Surrogate-model predictions for real and hypothetical materials (not first-principles results)

[ML-DFT-r2SCAN] GaAlTi in F-43m: predicted band gap = 0.00 eV
[ML-r²SCAN+rVV10] amorphous Se0.33Si0.32Ga0.21S0.14 (remark: a learned potential made the glass): formation energy = -0.34 eV/atom
[ML-DFT-r2SCAN] orthorhombic O3TcZn in Pca21, neutral V_{O}, in the oxygen-rich limit: formation energy = 4.17 eV
[ML-DFT-r2SCAN] orthorhombic Cd3O9Ti2Zr in Pmm2: static dielectric constant = 92
[ML-DFT-r2SCAN] ZnS(110) contacted by TiPt3: interface energy = 1.26 J/m²
[ML-r²SCAN+rVV10] P63/mmc Zn(0001) on P63/mmc MoTe2(0001) (remark: this method failed a lab check): work of separation = 0.46 J/m²
[ML-RPBE] orthorhombic Ir5Ni6Ru4Zn5 in Cmmm, (110) slab: adsorption energy of H by RPBE = -0.47 eV
[an ML model of the study of adsorption in HSE06 (starting from r²SCAN+rVV10's structures)] tetragonal CdSb2Si in I-42d, (103) slab: adsorption energy of S by HSE06 = -0.75 eV